Estimates from a network trained on simulations for known or invented materials (not simulated directly)

Calculations on Rh4FeCu3O9 (R3m) with ML-r²SCAN+U and HSE06 yield an ε_s of 11.7.
Calculations on CrAlMg2O5 (Ima2) with ML-r²SCAN+U and HSE06 yield an ε_s of 8.7.
Calculations on Hg5Te2Pb3O10 (P-1) with ML-DFT (r2SCAN) yield an ε_s of 18.8.
Calculations on RbSmGaH7 (P21) with ML-r²SCAN and HSE06 yield an ε_s of 9.2.
With ML-DFT (r2SCAN), we obtain for Ta2Mg3O8 (Cmce) an ε_s of 7.9.
Calculations on Dy3SbSO10 (P1) with ML-DFT (r2SCAN) yield an ε_s of 12.6.
With ML-DFT (r2SCAN), we obtain for Ti3Li2Na2S8 (P21) an ε_s of 33.0.
Calculations on PbS3 (P21/m) with ML-r²SCAN and r²SCAN+rVV10 yield an ε_s of 25.9.
Calculations on SrCuScTe2S (Cmcm) with ML-r²SCAN and r²SCAN+rVV10 yield an ε_s of 19.1.
With ML-DFT (r2SCAN), we obtain for BiSc2SbO8 (Cmmm) an ε_s of 15.7.
Calculations on LiSb2AuSe4 (C2/m) with ML-PBEsol+U yield an ε_s of 60.9.
Calculations on MgZnSe2 (P3m1) with ML-r²SCAN and r²SCAN+rVV10 yield an ε_s of 8.1.
With ML-r²SCAN and r²SCAN+rVV10, we obtain for Ca3GeSe2S2 (P31) an ε_s of 17.2.
Calculations on ZnSbAsO6 (P-31c) with ML-DFT (r2SCAN) yield an ε_s of 12.8.
With ML-r²SCAN+U and HSE06, we obtain for NiCu2GeO4 (P2/m) an ε_s of 8.8.
Calculations on AlGaN2O8 (P2/m) with ML-r²SCAN and r²SCAN+rVV10 yield an ε_s of 7.0.
Calculations on SnTeW6S10 (Cm) with ML-r²SCAN+rVV10 yield an ε_s of 17.9.
Calculations on Er2SrTe4 (P2/m) with ML-r²SCAN+rVV10 yield an ε_s of 14.0.
With ML-r²SCAN and r²SCAN+rVV10, we obtain for CaLaAgS3 (Pnma) an ε_s of 16.4.
With ML-DFT (r2SCAN), we obtain for Bi2Ge4Se5S2 (Cm) an ε_s of 76.
Calculations on Cs4Sr4Sb3AsO12 (R3) with ML-r²SCANh yield an ε_s of 9.4.
With ML-r²SCAN and r²SCAN+rVV10, we obtain for CuGeAsS (I212121) an ε_s of 15.9.
With ML-r²SCAN and r²SCAN+rVV10, we obtain for Nd2SiO5 (C2/c) an ε_s of 11.8.
With ML-hybrid DFT (HSE06), we obtain for CaGd2O4 (Pbcn) an ε_s of 22.3.